Surrogate-model predictions

HfZrO₄ (space group Pc), nitrogen at the oxygen position adjacent to zinc at the hafnium position, an ordered alloy / ML-estimated HSE06 / binding energy (positive if they attract) (N_O(+1) + Zn_Hf(-2) → N_O–Zn_Hf(-1)): 1.04 eV
diamond cubic Si (space group Fd-3m), Sb on Si's site next to interstitial Cr / ML-predicted HSE06 / binding energy (positive if they attract) (Sb_Si(+1) + Cr_i(+1) → Sb_Si–Cr_i(+2)): -0.36 eV
monoclinic ZrO₂, lutetium at the zirconium position adjacent to tantalum at the zirconium position / ML-HSE06 / binding energy (positive if they attract) (Lu_Zr(0) + Ta_Zr(+1) → Lu_Zr–Ta_Zr(+1)): 0.09 eV
α-Al₂O₃, chlorine at the oxygen position adjacent to tin at the aluminum position / ML-HSE06 / binding energy (positive if they attract) (Cl_O(+1) + Sn_Al(-1) → Cl_O–Sn_Al(0)): 0.99 eV
HfO₂ (space group Pca2₁), iron at the hafnium position adjacent to scandium at the hafnium position / ML-predicted HSE06 / binding energy (positive if they attract) (Fe_Hf(0) + Sc_Hf(-1) → Fe_Hf–Sc_Hf(-1)): 0.11 eV